# ML estimates for possibly hypothetical materials (not calculations)

A neutral oxygen monovacancy (V_{O}) in zinc metagermanate (ZnGeO3) (C2/c, no. 15) (O-rich conditions) was studied in ML-DFT-r2SCAN, where its change of net moment equals 0.00 μB.
Within ML-DFT-r2SCAN, a neutral tin monovacancy (V_{Sn}) in Ca2PtSn2 (C2/m, no. 12) (Sn-rich conditions) is found to have a change of net moment of 0.00 μB.
A neutral F vacancy in BaIn(GaO3)F2 (P63/m) (F-rich) was studied in ML-DFT-r2SCAN, where its change of net moment equals 0.96 μB.
A neutral titanium monovacancy (V_{Ti}) in ordered Zr0.5Ti0.5O2 (I4_1/a, no. 88) (Ti-rich conditions) was studied in ML-DFT-r2SCAN, where its change of net moment equals 0.29 μB.
A neutral Mg vacancy in Mg3TiFeSn2 (Cmcm) (Mg-rich) was studied in ML-DFT-r2SCAN, where its change of net moment equals 0.02 μB.
Within ML-DFT-r2SCAN, a neutral gallium monovacancy (v_{Ga}) in Nb4V2Ga5 (Ibam, no. 72) (Ga-rich conditions) is found to have a change of net moment of 0.00 μB.
Within ML-DFT-r2SCAN, a neutral niobium monovacancy (V_{Nb}) in Y3Pt2Nb9 (Immm, no. 71) (Nb-rich conditions) is found to have a change of net moment of 0.00 μB.
Within ML-r²SCAN+rVV10, a neutral In vacancy in InAsS3 (P-31m) (In-rich) is found to have a change of net moment of 0.99 μB.
Within ML-DFT-r2SCAN, a neutral palladium monovacancy (V_{Pd}) in PdZn3 (I4/mmm, no. 139) (Pd-rich conditions) is found to have a change of net moment of 0.00 μB.
Within ML-DFT-r2SCAN, a neutral fluorine monovacancy (V_{F}) in CuGeF6 (P-1, no. 2) (F-rich conditions) is found to have a change of net moment of 0.77 μB.
Within ML-DFT-r2SCAN, a neutral titanium monovacancy (V_{Ti}) in KCd(TiO3)(OH) (Pmn2_1, no. 31) (Ti-rich conditions) is found to have a change of net moment of 0.13 μB.
A neutral manganese monovacancy (V_{Mn}) in La2Mn4Al5Ga5Co2 (Fm-3m, no. 225) (Mn-rich conditions) was studied in ML-DFT-r2SCAN, where its change of net moment equals -0.07 μB.
Within ML-DFT-r2SCAN, a neutral oxygen monovacancy (V_{O}) in CaRuO5 (Cc, no. 9) (O-rich conditions) is found to have a change of net moment of 0.18 μB.
A neutral sulfur monovacancy (V_{S}) in MnCrRu3Pt3S12 (P4/mmm, no. 123) (S-rich conditions) was studied in ML-DFT-r2SCAN, where its change of net moment equals 0.01 μB.
Within ML-DFT-r2SCAN, a neutral nickel monovacancy (V_{Ni}) in MgNi4Sn2 (I4/mcm, no. 140) (Ni-rich conditions) is found to have a change of net moment of 0.00 μB.
A neutral sulfur monovacancy (V_{S}) in Ta14GeS2 (R-3, no. 148) (S-rich conditions) was studied in ML-DFT-r2SCAN, where its change of net moment equals 0.00 μB.
Within ML-DFT-r2SCAN, a neutral copper monovacancy (V_{Cu}) in Fe3Cu (Pnma, no. 62) (Cu-rich conditions) is found to have a change of net moment of 0.72 μB.
A neutral silicon monovacancy (V_{Si}) in SrTiSi2O7 (Cmcm, no. 63) (Si-rich conditions) was studied in ML-DFT-r2SCAN, where its change of net moment equals 0.01 μB.
Within ML-DFT-r2SCAN, a neutral oxygen monovacancy (V_{O}) in SrGe4O9 (C2, no. 5) (O-rich conditions) is found to have a change of net moment of 0.00 μB.
Within ML-DFT-r2SCAN, a neutral Y vacancy in YCu7O12 (Im-3) (Y-rich) is found to have a change of net moment of 1.08 μB.
A neutral vanadium monovacancy (v_{V}) in K2VS2F (P2/m, no. 10) (V-rich conditions) was studied in ML-DFT-r2SCAN, where its change of net moment equals 0.32 μB.
Within ML-DFT-r2SCAN, a neutral Si vacancy in HfSiO4 (I41/a) (Si-rich) is found to have a change of net moment of 0.01 μB.
A neutral oxygen monovacancy (V_{O}) in NaCaAlGeO5 (P2_1, no. 4) (O-rich conditions) was studied in ML-DFT-r2SCAN, where its change of net moment equals 0.00 μB.
Within ML-DFT-r2SCAN, a neutral lead monovacancy (V_{Pb}) in antiferroelectric orthorhombic lead hafnate (Pb-rich conditions) is found to have a change of net moment of -0.01 μB.
Within ML-DFT-r2SCAN, a neutral O vacancy in Ca2Sc6O11 (P21/c) (O-rich) is found to have a change of net moment of 0.00 μB.
Within ML-DFT-r2SCAN, a neutral Ni vacancy in CaNi2As2 (I4/mmm) (Ni-rich) is found to have a change of net moment of 0.00 μB.
A neutral bromine monovacancy (V_{Br}) in gallium tribromide (GaBr3) (Pm-3m, no. 221) (Br-rich conditions) was studied in ML-DFT-r2SCAN, where its change of net moment equals 0.94 μB.
Within ML-DFT-r2SCAN, a neutral sulfur monovacancy (V_{S}) in NaBS4O14 (P2_1/c, no. 14) (S-rich conditions) is found to have a change of net moment of 0.23 μB.
A neutral oxygen monovacancy (V_{O}) in Y2O2(SeO4) (C2/c, no. 15) (O-rich conditions) was studied in ML-DFT-r2SCAN, where its change of net moment equals 0.00 μB.
Within ML-DFT-r2SCAN, a neutral oxygen monovacancy (V_{O}) in Sr4Ir2PdO12 (R-3c, no. 167) (O-rich conditions) is found to have a change of net moment of 0.02 μB.
Within ML-DFT-r2SCAN, a neutral boron monovacancy (V_{B}) in Ge2BAs (I-42d, no. 122) (B-rich conditions) is found to have a change of net moment of 0.48 μB.
Within ML-DFT-r2SCAN, a neutral zinc monovacancy (V_{Zn}) in CaZnGeO4 (Pnma, no. 62) (Zn-rich conditions) is found to have a change of net moment of 1.77 μB.